Within an ML model of the study of a defect (r2SCAN, against HSE06's band edges), Co on Ge's site in TcAlGe (C2/c) (remark: further charges may be stable) is found to have a defect's formation energy in mid-gap, under the growth that favours it of 1.6 eV.
Within ML-DFT-r2SCAN, Hf3Zr3ScN7 (Pmma) is found to have a predicted band gap of 0.0 eV.
a Sn(100) coating on In2O3(110) (bixbyite type) was studied in ML-r2SCAN+rVV10 with HSE06 band edges, where its electron barrier equals -0.3 eV.
Within ML-r2SCAN with HSE06's shift, amorphous Si19.8Al16.9O60.2N3.2 (remark: a learned potential made the glass; this method failed a lab check) is found to have a predicted Tauc gap of 6.1 eV.
The (100) surface of TaNi4P2 (P42/mnm) was studied in ML-DFT-r2SCAN, where its work function equals 4.6 eV.
S on F's site in Ca2NF (Fd-3m) was studied in ML-DFT-HSE06 (remark: further charges may be stable), where its transition level above valence band (0/-1) equals 0.6 eV.
Na6PtS4 (P63mc) was studied in ML-r2SCAN+rVV10, where its mean electron mass equals 1.6 m_e.
Ag2Cu2ZnF12 (Amm2) was studied in ML-DFT-r2SCAN, where its mean electron mass equals 2.1 m_e.
A Mg dopant on an Al site (Mg_Al) in Cu2Al2Te3S (C2) was studied in ML-r2SCAN+rVV10 with HSE06 band edges (remark: further charges may be stable), where its transition level above valence band (0/-1) equals 0.1 eV.
Within ML-DFT-r2SCAN, amorphous TaCuN (atomic ratio Ta:Cu:N = 52:31:17) (remark: a learned potential made the glass) is found to have a density of 13.7 g/cm³.
Within ML-DFT-r2SCAN, the (100) face of Hf4PtGe (P4/mcc) is found to have a work function of 3.9 eV.
cubic Pd13Te3(100) on top of orthorhombic AlInN2(100) [wurtzite (11-20)] was studied in ML-r2SCAN+rVV10 with HSE06 band edges (remark: this method failed a lab check), where its electron barrier equals 1.1 eV.
Within ML-r2SCAN with HSE06 band edges, the Ge(100)/YPd3 interface (remark: this method failed a lab check) is found to have an electron barrier of 0.5 eV.
Within an ML model of the study of a defect (r2SCAN, against HSE06's band edges), a Pb dopant on a Bi site (Pb_Bi) in Bi4O4Se3 (Amm2) (remark: further charges may be stable) is found to have a defect's formation energy in mid-gap, under the growth that favours it of -0.1 eV.
Within ML-r2SCAN+rVV10, CaB2O4·2H2O (C2/c) is found to have a predicted band gap of 6.3 eV.
The (101) surface of Mg16TeSe8S7 (I-42m) (from the bulk band edges) was studied in ML-DFT-HSE06, where its ionization energy equals 6.5 eV.
CdIn3AsS4 (P1) was studied in ML-r2SCAN+rVV10 (remark: without LO-TO splitting), where its top optical phonon equals 322 cm-1.
Within ML-r2SCAN+rVV10, Sc3InSe3S3 (Pna21) is found to have an energy of formation of -1.7 eV/atom.
V12PtGa3 (Pmmm) was studied in ML-DFT-r2SCAN, where its shear modulus equals 82 GPa.
The (10-14) face of MnTiO3 (R-3) was studied in ML-DFT-r2SCAN, where its surface energy equals 1.0 J/m2.
Within an ML model of a dielectric-dependent hybrid+SOC, the K0.5Ag0.5TaO3/Ca0.5Pb0.5HfO3 interface, coherently strained to (001)-oriented La0.5Y0.5Sc0.75Lu0.25O3 (remark: this method failed a lab check) is found to have an electron barrier from the first layer into the second of 1.7 eV.
the fluorite CaF2(111)/tetragonal CuGaSe2(103) interface was studied in ML-r2SCAN+rVV10 with HSE06 band edges, where its valence offset (film less substrate) equals -5.0 eV.
Ag2InGaO4 (R-3m) was studied in ML-DFT-r2SCAN, where its mean linear thermal expansion at 300 K equals 7 ppm/K.
single-layer MoSSe (Se side down) in contact with In(001) was studied in ML-r2SCAN+rVV10, where its unrelaxed work of separation equals 0.4 J/m².